Estimated by a model fitted to DFT

1. Hf5Al3N(10-10)/HoAuSn(110) stack: ML-predicted r²SCAN+rVV10 (remark: this method failed a lab check: work of separation) work of separation W_sep 2.68 J m-2
2. TiAl(110)/TaIr3(100) stack: ML-predicted r²SCAN+rVV10 work of separation W_sep 6.56 J m-2
3. BaZrO3(110)/NdScO3(001) stack: ML-predicted r²SCAN+rVV10 work of separation W_sep 3.01 J m-2
4. Sr2In2O5(100)/KSnAs(10-10) stack: ML-predicted r²SCAN+rVV10 work of separation W_sep 1.16 J m-2
5. Pm-3m ScPt(111) on Pm-3n V3Sb(111): ML-predicted r²SCAN+rVV10 work of separation W_sep 3.5 J m-2
6. Pm-3m ScRh3(100) on I41/amd ThCl4(001): ML-predicted r²SCAN+rVV10 (remark: this method failed a lab check: work of separation) work of separation W_sep 1.05 J m-2
7. PtTe(0001)/KInTe2(110) stack: ML-predicted r²SCAN+rVV10 (remark: this method failed a lab check: work of separation) work of separation W_sep 0.34 J m-2
8. Pt2Si3(0001)/Fe(100) stack: ML-predicted r²SCAN+rVV10 work of separation W_sep 3.87 J m-2
9. ThTe(110)/V6Si5(110) stack: ML-predicted r²SCAN+rVV10 work of separation W_sep 2.18 J m-2
10. P63/m LaBr3(10-10) on F-43m InSb(111)A: ML-predicted r²SCAN+rVV10 work of separation W_sep 0.32 J m-2
11. SiO2(100) (P41212)/LuN(100) stack: ML-predicted r²SCAN+rVV10 work of separation W_sep 2.28 J m-2
12. Ni3C(10-14)/In(110) stack: ML-predicted r²SCAN+rVV10 work of separation W_sep 3.16 J m-2
13. CoSn2(100)/Cu3Ge(001) stack: ML-predicted r²SCAN+rVV10 work of separation W_sep 1.67 J m-2
14. Be(0001)/HfS2(0001) stack: ML-predicted r²SCAN+rVV10 (remark: this method failed a lab check: work of separation) work of separation W_sep 0.36 J m-2
15. SrAg5(10-10)/NaScO2(10-11) stack: ML-predicted r²SCAN+rVV10 (remark: this method failed a lab check: work of separation) work of separation W_sep 1.05 J m-2
16. CrSb(0001)/ZrSiSe(001) stack: ML-predicted r²SCAN+rVV10 work of separation W_sep 0.85 J m-2
17. Ag2BaSnS4(010)/TlInSe2(100) stack: ML-predicted r²SCAN+rVV10 work of separation W_sep 0.68 J m-2
18. Nb3Au(111)/FeRh(111) stack: ML-predicted r²SCAN+rVV10 work of separation W_sep 4.45 J m-2
19. LiGa(110)/KAgO(101) stack: ML-predicted r²SCAN+rVV10 (remark: this method failed a lab check: work of separation) work of separation W_sep 0.74 J m-2
20. Fm-3m TiN(100) on R-3 CaPtF6(11-20): ML-predicted r²SCAN+rVV10 (remark: this method failed a lab check: work of separation) work of separation W_sep 2.63 J m-2
21. VB2(10-11)/Tm(10-10) stack: ML-predicted r²SCAN+rVV10 work of separation W_sep 3.52 J m-2
22. P63/mmc Ti3AlC2(0001) on Im-3m Na(111): ML-predicted r²SCAN+rVV10 work of separation W_sep 1.2 J m-2
23. Pm-3m YbIn(111) on Fm-3m ZrN(100): ML-predicted r²SCAN+rVV10 work of separation W_sep 1.66 J m-2
24. Zr3Te(110)/LaMg(110) stack: ML-predicted r²SCAN+rVV10 work of separation W_sep 2.41 J m-2